Crystal; Symmetry; Theory; Remark; Result
Tl(0001) on MgO(110) (rock salt structure); -; ML-r2SCAN+rVV10 with HSE06 band edges; -; electron Schottky barrier 3.07 eV
AlxGa1−xN (x = 0.5)/InxAl1−xN (x = 0.25) heterostructure, pseudomorphic on ZnO(0001); -; ML-HSE06 with spin–orbit coupling; this method failed a lab check; barrier height for holes going from Al0.5Ga0.5N to In0.25Al0.75N -0.02 eV
FrLi5Al2H12; R3c; ML-r²SCAN; -; valence-band hole effective mass 1.74 m_0
TaNb14Al; P4/mmm; ML-r²SCAN; -; modulus of elasticity in shear 35.6 GPa
CuCoTiS4; Imma; ML-r²SCAN; -; E_f -0.93 eV/atom
C18H28Br2O2; P-1; ML-HSE; -; estimated band gap 4.57 eV
Cs2BaW2O8; R-3m; ML-r2SCANh; without LO-TO splitting; maximum zone-center phonon frequency (no LO-TO splitting) 960 cm^-1
Pd(001) on ThO2(110) (fluorite structure); -; ML-r2SCAN+rVV10; this method failed a lab check; ideal work of separation (W_sep) 1.42 J/m²
MoHf3N3; Cm; ML-GGA-PBEsol; -; bulk modulus 263 GPa
Zr5Ta4C5N4; R-3m; ML-r²SCAN; -; modulus of elasticity in shear 189 GPa
BiAsSn2S8; P1; ML-r²SCAN; -; low-frequency dielectric constant 19.2
P42/mnm IrO2(100) on I4/mmm MoSi2(001); -; ML-r2SCAN+rVV10; this method failed a lab check; separation work 4.23 J/m²